Task: estimate the ML-r2SCAN+rVV10 result for 1L-InSe/As(0001).
Answer: work of adhesion W_adh for rigid separation 0.23 J/m^2

Q: What does ML-DFT-r2SCAN give for a Nb4C3P(11-24) slab in P63/mmc?
A: The E_surf is 2.26 J/m^2.

Task: estimate the ML-r2SCAN+U result for RaLaCuCoO5 in P4mm.
Answer: hole effective mass 0.53 m_e

Q: What does ML-DFT-r2SCAN give for Co5Pt2Ga3 in C2/m?
A: The shear modulus G is 67 GPa.

Task: estimate the ML-DFT-r2SCAN result for neutral V_Nb in BiNb3O9 in P21/m (Nb-rich conditions).
Answer: defect formation energy 13.29 eV

Task: estimate the ML-DFT-r2SCAN result for Cs3Ta(O2)4 in I-42m.
Answer: hole effective mass 8.1 m_e

Task: estimate the ML-DFT-r2SCAN result for Ca2Sb2S5 in P21/c.
Answer: static k value 17.6

Task: estimate the ML-DFT-HSE06 result for As on F's site in BaMnAsF in P4/nmm (remark: further charges may be stable).
Answer: (+1/0) charge transition level above the VBM 0.46 eV